Surrogate-model predictions

* Al(111) on top of rhombohedral perovskite-structured LaAlO₃(10−14): estimated r²SCAN+rVV10 (remark: this method failed a lab check: a work of adhesion's change between two substrates) work of interfacial separation per unit area 1.2 J/m2
* delafossite PtCoO₂(0001) covered by C49 ZrSi₂(021): estimated r²SCAN+rVV10 interface separation energy 5.9 J/m2
* ilmenite-type CaSnO₃(0001) covered by hexagonal BeO(0001)A: estimated r²SCAN+rVV10 interface separation energy 2.7 J/m2
* tetragonal RbAlF₄(001) covered by cubic FeNi₃(100): estimated r²SCAN+rVV10 (remark: this method failed a lab check: work of separation) interface separation energy 0.2 J/m2
* tetragonal Zr₃GeO₈(001) covered by cubic ScS(100): estimated r²SCAN+rVV10 (remark: this method failed a lab check: work of separation) interface separation energy 1.8 J/m2
* cubic YB₁₂(110) covered by tetragonal NbPd₃(101): estimated r²SCAN+rVV10 interface separation energy 5 J/m2
* C2/m Nb2Se(001) on P21/m HfTe3(001): estimated r²SCAN+rVV10 interface separation energy 0.7 J/m2
* rhombohedral AgScO₂(11-20) covered by rhombohedral MgCN₂(01-12): estimated r²SCAN+rVV10 interface separation energy 1.1 J/m2
* orthorhombic Y₄C₅(010) covered by tetragonal TiAl(101): estimated r²SCAN+rVV10 interface separation energy 3.1 J/m2
* tetragonal NiF₂(100) covered by cubic SrSe(100): estimated r²SCAN+rVV10 interface separation energy 0.5 J/m2
* orthorhombic Ag₅SbS₄(010) covered by orthorhombic YGe(001): estimated r²SCAN+rVV10 (remark: this method failed a lab check: work of separation) interface separation energy 1.7 J/m2
* cubic TiRu(111) covered by fcc Cu(100): estimated r²SCAN+rVV10 interface separation energy 3.6 J/m2
* I4/mcm CoSn2(101) on P63/m Ti3Se4(10-10): estimated r²SCAN+rVV10 interface separation energy 1.3 J/m2
* Fd-3m YIr2(110) on F-43m InSb(110): estimated r²SCAN+rVV10 (remark: this method failed a lab check: work of separation) interface separation energy 2.5 J/m2
* CsCl-type HoHg(111) covered by cementite-type Cr₃C(010): estimated r²SCAN+rVV10 interface separation energy 3.7 J/m2
* cubic LaCd(100) covered by hexagonal TiB₂(10-12): estimated r²SCAN+rVV10 interface separation energy 3 J/m2
* tetragonal Nb₃Si₂(100) covered by tetragonal TiAl(101): estimated r²SCAN+rVV10 interface separation energy 3.6 J/m2
* hexagonal VB₂(10-11) covered by cubic TiIr₃(100): estimated r²SCAN+rVV10 interface separation energy 4.8 J/m2
* Cmcm CaAg(111) on P6/mmm NdGa2(10-12): estimated r²SCAN+rVV10 interface separation energy 1.7 J/m2
* Pm-3m ScRh3(100) on P-6m2 GaSe(0001): estimated r²SCAN+rVV10 (remark: this method failed a lab check: work of separation) interface separation energy 1.2 J/m2
* fcc Au(110) covered by tetragonal Mo₅Ge₃(110): estimated r²SCAN+rVV10 interface separation energy 3.1 J/m2
* P4/mbm Ta3B2(100) on P42/mnm SnO2(100): estimated r²SCAN+rVV10 (remark: this method failed a lab check: work of separation) interface separation energy 3.9 J/m2
* Fm-3m TbAs(100) on Ima2 Ba2In2O5(100): estimated r²SCAN+rVV10 (remark: this method failed a lab check: work of separation) interface separation energy 2.2 J/m2
* half-Heusler LiZnN(100) covered by fcc Pd(100): estimated r²SCAN+rVV10 (remark: this method failed a lab check: work of separation) interface separation energy 2.1 J/m2